Formula & Space group & Case & Theory & Remark & Result \\
\hline
SbNb$_{2}$B$_{4}$ & Immm, no. 71 & (101) face & ML-r2SCAN & - & workfunction 4.48 eV \\
Zn(0001)/YOF(0001) & - & - & ML-r²SCAN+rVV10 with HSE06 band edges & - & electron barrier height 2.88 eV \\
ThN & P-6m2, no. 187 & (10-10) face & ML-PBEsol & - & surface energy 1.17 J m⁻² \\
Sc$_{2}$Si$_{2}$O$_{7}$ & C2/m, no. 12 & aluminum substituting for silicon & ML-r²SCAN with HSE06 band edges & further charges may be stable & ε(+1/0) − E$_{v}$ 0.31 eV \\
melt-quenched amorphous Te-In-Ge (22 at.% In and 6 at.% Ge, balance Te) & - & - & ML-r²SCAN+rVV10 & a learned potential made the glass & mass density (ρ) 5.71 g cm⁻³ \\
SnGa$_{2}$CoO$_{6}$ & R3, no. 146 & - & ML-r²SCAN+U & without LO-TO splitting & ω$_{max}$(Γ) 676 1/cm \\
NiSr$_{3}$ON$_{2}$ & Pm-3n, no. 223 & - & ML-r2SCAN & - & formation enthalpy -1.28 eV atom⁻¹ \\
amorphous Hf52N24Al24 oxynitride with 8% N & - & - & ML-r²SCAN with HSE06's shift & a learned potential made the glass; this method failed a lab check & predicted Tauc gap 4.12 eV \\
CaAg(001)/Ru(0001) stack & - & - & ML-r²SCAN+rVV10 & this method failed a lab check & ideal work of separation (W$_{sep}$) 2.70 J m⁻² \\
Hg$_{x}$Zn$_{1-x}$S (x = 0.5)/Al$_{0.8125}$Ga$_{0.1875}$As$_{0.125}$P$_{0.875}$ heterojunction grown on AlAs$_{0.5}$P$_{0.5}$(001) & - & - & ML-HSE06+SOC & this method failed a lab check & hole barrier from Hg$_{0.5}$Zn$_{0.5}$S into Al$_{0.8125}$Ga$_{0.1875}$As$_{0.125}$P$_{0.875}$ -0.27 eV \\
VCa$_{2}$S$_{4}$ & P2$_{1}$/m, no. 11 & (010) face, from the bulk band edges & ML-r²SCAN+rVV10 & - & VBM depth below vacuum 4.89 eV \\
Rb3TeF & Pm-3m & - & ML-r²SCAN+rVV10 & - & m$_{h}$* 1.14 m0 \\
SnAcRbS$_{4}$ & P2$_{1}$/m, no. 11 & - & ML-r²SCAN+rVV10 & - & average LTC at 300 K excluding isotope scattering, from r2SCAN Boltzmann transport calculations 0.70 W/m·K \\
In$_{6}$Si$_{2}$NiC & P3m1, no. 156 & - & ML-r2SCAN & - & resistivity ρ at 300 K 25.0 uOhm cm \\
Mo$_{2}$YN$_{3}$ & P2$_{1}$/c, no. 14 & - & ML-r²SCAN, quasi-harmonic to first order & - & r2SCAN-calculated average linear thermal expansivity at T = 300 K 6.0 10⁻⁶/K \\
melt-quenched amorphous silicon lanthanum magnesium oxide (La/(Si+La+Mg) = 0.39, Mg/(Si+La+Mg) = 0.09) & - & - & an ML model of a learned potential & - & mass density (ρ) 4.18 g cm⁻³ \\